Machine-learning estimates (not calculations)

When the (0001) surface of K2TaNbTe4 (P-6m2) is calculated with ML-r2SCAN+rVV10, the ionization potential is 1.7 eV.

We ran ML-r2SCAN+rVV10 on the (213̄1) surface of In₄CdSb₄Se (R3m, No. 160) and found that its ionization potential is 4.8 eV.

We ran ML-DFT-r2SCAN on the (101̄0) surface of Pb₃NaSiSe₄Cl₃ (P6₃, No. 173) and found that its ionization potential is 5.7 eV.

We ran ML-DFT-r2SCAN on the (100) surface of K₂ZrO₃ (potassium zirconate) (C2/m, No. 12) and found that its ionization potential is 3.1 eV.

We ran ML-r2SCAN+rVV10 on the (010) surface of Ga₉Te₃As₄S₂₄ (P1, No. 1) and found that its ionization potential is 5.6 eV.

When the (0001) surface of LuS₂ (P6₃/mmc, No. 194) is calculated with ML-r2SCAN+rVV10, the ionization potential is 6.9 eV.

We ran ML-DFT-r2SCAN on the (11-20) surface of Tl3LaS3 (R-3) and found that its ionization potential is 4.7 eV.

We ran ML-r2SCAN+rVV10 on the (001) surface of MgCoS2 (I-42d) and found that its ionization potential is 6.0 eV.

When the (001) surface of Gd3Y2LuS9 (Amm2) is calculated with ML-DFT-r2SCAN, the ionization potential is 6.2 eV.

When the (131) surface of Tl₄ThPo₄ (C2/m, No. 12) is calculated with ML-r2SCAN+rVV10, the ionization potential is 4.6 eV.

We ran ML-DFT-r2SCAN on the (010) surface of OsInLi₄O₆ (C2, No. 5) and found that its ionization potential is 4.6 eV.

We ran ML-DFT-r2SCAN on the (111) surface of LaRa₂BO₅ (I4/mcm, No. 140) and found that its ionization potential is 3.5 eV.

When the (101̄7) surface of TiAl₂NiO₆ (R3, No. 146) is calculated with ML-r2SCAN+U, the ionization potential is 6.6 eV.

When the (112̄0) surface of ZnMg₂N₂ (P3m1, No. 156) is calculated with ML-r2SCAN+rVV10, the ionization potential is 4.2 eV.

We ran ML-r2SCAN+rVV10 on the (101) surface of Sr₂MgSi₂O₇ (strontium magnesium disilicate) (P4̄2₁m, No. 113) and found that its ionization potential is 5.6 eV.

We ran ML-DFT-r2SCAN on the (112̄0) surface of ordered MnTe₀.₂₅Se₀.₅S₀.₂₅ (R3m, No. 160) and found that its ionization potential is 5.4 eV.

We ran ML-DFT-r2SCAN on the (102) surface of HgB₂SiP₄ (I4̄2m, No. 121) and found that its ionization potential is 5.4 eV.

When the (001) surface of Bi₆In₁₂S₂₉ (Cm, No. 8) is calculated with ML-DFT-r2SCAN, the ionization potential is 5.7 eV.

We ran ML-DFT-r2SCAN on the (011) surface of Rb₂Te₃ (Pnma, No. 62) and found that its ionization potential is 3.8 eV.

We ran ML-DFT-r2SCAN on the (0001) surface of Fe₃AlMg₃K₃N₇ (P3m1, No. 156) and found that its ionization potential is 1.3 eV.

We ran ML-r2SCAN+rVV10 on the (010) surface of KTcO4 (Pbcn) and found that its ionization potential is 7.8 eV.

When the (0001) surface of AlSb₃Te₆ (R3̄m, No. 166) is calculated with ML-r2SCAN+rVV10, the ionization potential is 5.1 eV.

We ran ML-DFT-r2SCAN on the (0001) surface of CsFeS₂O₈ (P3̄, No. 147) and found that its ionization potential is 5.4 eV.

We ran ML-DFT-PBEsol on the (100) surface of Ga₂BeS₄ (I4̄, No. 82) and found that its ionization potential is 6.4 eV.

When the (101̄4) surface of ScLiS₂ (R3̄m, No. 166) is calculated with ML-r2SCAN+rVV10, the ionization potential is 5.7 eV.

We ran ML-DFT-r2SCAN on the (001) surface of BeCN₂ (Pbcm, No. 57) and found that its ionization potential is 5.8 eV.

When the (111) surface of Rb2AgRhCl6 (Fm-3m) is calculated with ML-DFT-r2SCAN, the ionization potential is 5.6 eV.

We ran ML-r2SCAN+U+rVV10 on the (11-20) surface of Fe2W3O12 (R-3) and found that its ionization potential is 8.5 eV.

When the (321) surface of Ho3Ni3Sb4 (I-43d) is calculated with ML-DFT-r2SCAN (remark: 4f levels left out), the ionization potential is 4.2 eV.

When the (001) surface of Cs₂Na₂Mg₃Mn₂O₁₄Sb₂ (P1̄, No. 2) is calculated with ML-r2SCAN+U+rVV10, the ionization potential is 3.7 eV.

When the (112̄4) surface of ReEuH₉ (P6₃/mmc, No. 194) is calculated with ML-r2SCAN+rVV10, the ionization potential is 3.2 eV.

We ran ML-DFT-r2SCAN on the (101̄0) surface of Si₂O₇B₂ (P321, No. 150) and found that its ionization potential is 8.2 eV.